- Co2Sb7O6 (Amm2), (111) surface: ML-r2SCAN+rVV10 surface energy 0.44 J/m²
- CoAu₃O (Pm3̄m), (1 0 0) slab: an ML model of the study of adsorption in HSE06 (starting from r2SCAN's structures) HSE06-calculated hydrogen adsorption energy ΔE_H -0.46 eV
- wurtzite-structured BeO(112̄0) covered by CuAu(101): ML-r2SCAN+rVV10 with HSE06 band edges Φ_Bn 5.47 eV
- Hf₃Mo₂N (Immm): ML-r2SCAN meta-GGA K_0 193 GPa
- ZnAlON (Pca2₁): ML-r2SCAN+U formation enthalpy -1.76 eV per atom
- a-Si–Ca–O–N (28.1 at.% Si, 16.5 at.% Ca, 20.5 at.% O and 34.9 at.% N): ML-r2SCAN meta-GGA (remark: a learned potential made the glass) total dielectric constant (electronic + ionic) 10.7
- Ni5SiSe2 (I4/mmm): ML-r2SCAN+rVV10 modulus of elasticity in shear 41.5 GPa
- gadolinium niobate (GdNbO₄) (P2/c), at a temperature of 300 K: ML-r2SCAN meta-GGA isotope-pure lattice thermal conductivity (LTC) 6.5 W/mK
- LiIn₅ (C2/m): ML-optB86b-vdW formation enthalpy -0.09 eV per atom
- KSrNpO₄ (I4mm), (1 0 0) slab: ML-r2SCAN+U ionization energy 3.07 eV
- MoSSe monolayer (Se side down) in contact with ZrSiSe: ML-r2SCAN+rVV10 with HSE06 band edges (remark: this method failed a lab check) Φ_Bn 1.35 eV
- Zr₂TiO₆ (P1̄): ML-r2SCAN meta-GGA modulus of elasticity in shear 71 GPa
- Pd in the Ir matrix (T = 900 K): ML-r2SCAN meta-GGA GB segregation free energy -0.33 eV
- hexagonal AlN(112̄0)/tetragonal CsAuCl₃(001) stack: ML-r2SCAN+rVV10 (remark: this method failed a lab check) work of separation (WoS) 0.41 J/m²
- a-GeSiTeSe (atomic ratio Ge:Si:Te:Se = 10:18:13:59): ML-r2SCAN+rVV10 (remark: a learned potential made the glass) material density 3.87 g/cc
- BaYCuSeTe₂ (Cmcm), point defect N_{Se}: ML-r2SCAN+rVV10 with HSE06 band edges (remark: further charges may be stable) (0/-) level relative to the valence band maximum 0.03 eV
- KRhSeS (R3m), (101̄1) slab: ML-r2SCAN meta-GGA surface energy 0.64 J/m²
- Sr₄Al₃BCl₁₅F₅ (C2/c): ML-r2SCAN meta-GGA K_0 21.7 GPa
- Zn₇Zr₃ amorphous alloy: ML-r2SCAN meta-GGA (remark: a learned potential made the glass; the modulus is about 15% above a fully relaxed glass's) tensile modulus 91 GPa
- interface of InₓGa₁₋ₓAs (x = 0.3125) with In₀.₅Al₀.₅As₀.₇₅Sb₀.₂₅, strained to In₀.₇₅Al₀.₂₅As (001): ML-HSE06+SOC (remark: this method failed a lab check) conduction-band edge of the second layer above that of the first layer 0.58 eV
- platinum (Pt) (Fm3̄m), isolated Al impurity: ML-r2SCAN meta-GGA ΔH_sol (elemental solute reference) -2.96 eV
- a-Sn–Zn–Mg–Hf–O (22.8 at.% Sn, 10.1 at.% Zn, 2.2 at.% Mg, 2.2 at.% Hf and 62.5 at.% O): ML-r2SCAN meta-GGA (remark: a learned potential made the glass) total dielectric constant (electronic + ionic) 14.8
- La₂PdN₂ (C2/c): ML-r2SCAN meta-GGA formation enthalpy -1.23 eV per atom
- Tl3AsS3 (R3m), neutral S vacancy, S-rich: ML-r2SCAN+rVV10 E_f 1.60 eV
- a-W–Hf–Si–O–N (13.8 at.% W, 11.2 at.% Hf, 7.9 at.% Si, 41.6 at.% O and 25.5 at.% N): ML-r2SCAN+rVV10 (remark: a learned potential made the glass) material density 7.36 g/cc
- YAgTe₂ (P3m1), point defect V_{Te}[0], Te-rich conditions: ML-r2SCAN+rVV10 E_f 2.20 eV
- YIr₂–c-BN(001) interface: ML-r2SCAN meta-GGA energy per unit interface area 3.43 J/m²
- Ba₁₆TiTcSn₉O₃₈ (C2/m): ML-DD-r2SCANH with spin-orbit coupling predicted E_g 3.82 eV
- Rb4TiO4 (P42/n): ML-r2SCAN+rVV10 K_0 34.5 GPa
- Zr5SiSb2 (I4/mcm): ML-r2SCAN meta-GGA predicted E_g 0.00 eV
- Cs₂RuCl₅F (C2/c): ML-r2SCAN+rVV10 formation enthalpy -1.76 eV per atom
- a-Ta–Al–O (27.1 at.% Ta, 2 at.% Al and 70.8 at.% O): ML-r2SCAN with HSE06's shift (remark: a learned potential made the glass; this method failed a lab check) predicted Tauc gap energy E_T 4.69 eV